| formula | space group | method | result |
|---|---|---|---|
| monoclinic ErNbO4 | - | ML-DFT-r2SCAN | r2SCAN electronic dielectric constant 4.6 |
| rhombohedral B3Mg2Sb3O14 | R-3m, no. 166 | ML-DFT-HSE06 | high-frequency dielectric constant 3.2 |
| monoclinic LaNd3Ga4O12 | Pm, no. 6 | ML-DFT-r2SCAN | r2SCAN electronic dielectric constant 4.5 |
| hexagonal ScBi3O6 | P-6, no. 174 | ML-r²SCAN0 | high-frequency dielectric constant 5.0 |